Estimated by a model fitted to DFT

At the estimated r2SCAN+rVV10 level, a VNi3(101) (I4/mmm)/SrTl(110) (Pm-3m) stack shows a separation work of 2.83 J/m2.
According to estimated r2SCAN+rVV10, a Ta2C(01-11) (P-3m1)/Co2FeAl(110) (Fm-3m) stack has a separation work of 3.97 J/m2.
According to estimated r2SCAN+rVV10, a BaTiO3(100) (P4mm)/Li2Se(110) (Fm-3m) stack has a separation work of 0.99 J/m2.
At the estimated r2SCAN+rVV10 level, a LaPt2(100) (Fd-3m)/Ge(100) (Fd-3m) stack (remark: this method failed a lab check: work of separation) shows a separation work of 2.6 J/m2.
According to estimated r2SCAN+rVV10, a Ti8C5(01-12) (R-3m)/Na2Te(111) (Fm-3m) stack (remark: this method failed a lab check: work of separation) has a separation work of 0.59 J/m2.
According to estimated r2SCAN+rVV10, an IrF3(10-14) (R-3c)/ThS2(011) (Pnma) stack has a separation work of 2.88 J/m2.
According to estimated r2SCAN+rVV10, an Au(100) (Fm-3m)/SiTe2(01-11) (P-3m1) stack has a separation work of 1.22 J/m2.
At the estimated r2SCAN+rVV10 level, Nb(110) on In2O3(0001) (corundum structure) (remark: this method failed a lab check: a work of adhesion's change between two substrates) shows an ideal work of separation (W_sep) of 3.47 J/m2.
At the estimated r2SCAN+rVV10 level, a K3P(10-10) (P63/mmc)/RbLuO2(0001) (R-3m) stack shows a separation work of 0.5 J/m2.
At the estimated r2SCAN+rVV10 level, Pm-3m HfRu(110) on P-3m1 Sm2O2S(01-11) (remark: this method failed a lab check: work of separation) shows a separation work of 2.09 J/m2.
According to estimated r2SCAN+rVV10, WO2(111) covered by La(111) (remark: this method has passed no lab check, and failed one on pairs that react) has an ideal work of separation (W_sep) of 2.19 J/m2.
According to estimated r2SCAN+rVV10, Fm-3m MgO(100) on I-4m2 KGa3(112) has a separation work of 0.46 J/m2.
At the estimated r2SCAN+rVV10 level, an YPt3(110) (Pm-3m)/KSmS2(10-14) (R-3m) stack (remark: this method failed a lab check: work of separation) shows a separation work of 1.78 J/m2.
According to estimated r2SCAN+rVV10, a Li(110) (Im-3m)/AlN(11-20) (P63mc) stack (remark: this method failed a lab check: work of separation) has a separation work of 1.45 J/m2.
At the estimated r2SCAN+rVV10 level, Fd-3m YRh2(111) on P4/mmm CoPt(100) shows a separation work of 3.92 J/m2.
At the estimated r2SCAN+rVV10 level, a WSi2(001) (I4/mmm)/AuSn(10-11) (P63/mmc) stack shows a separation work of 2.23 J/m2.